# ML estimates for known or invented materials (not calculations)

When C$_{7}$H$_{8}$MnN$_{4}$O$_{3}$ (No. 2) is calculated with ML-r²SCAN+rVV10, the hole effective mass m$_{h}$* is 14.5 mₑ.